Rough figures, taken from calculations and perturbed at random

| Formula | Space group | System | Functional | Remark | Result |
|---|---|---|---|---|---|
| BN | F-43m | migration of interstitial argon, zinc-blende, charge 0 | approximate r2SCAN | - | migration barrier (in all three dimensions) 1.19 eV |
| GeO2 | P3121 | W migration by the interstitial mechanism, α-quartz, charge +2 | approximate r2SCAN | r2SCAN's barrier changed by +0.51 eV from the smaller supercell to the larger, so it may not be converged in the cell's size; In r2SCAN a form with the displaced host atom further from the guest, or the host further rearranged, lies up to 0.1 eV below the lowest compact form | energy barrier for diffusion (excluding formation) (along [0 0 1]) 1.85 eV |